Machine-learning estimates for known or invented materials:

[ML-r2SCAN with HSE06 band edges] monoclinic As4GaIn3 (Cm), As(Ga), in the growth that favours it most (remark: further charges may be stable): formation energy in the +1 charge state with the Fermi level at the valence band maximum = 0.98 eV
[ML-r2SCAN with HSE06 band edges] tetragonal O4ScV (I4_1/amd), In(Sc), in the growth that favours it most (remark: further charges may be stable): formation energy in the +1 charge state with the Fermi level at the valence band maximum = -0.19 eV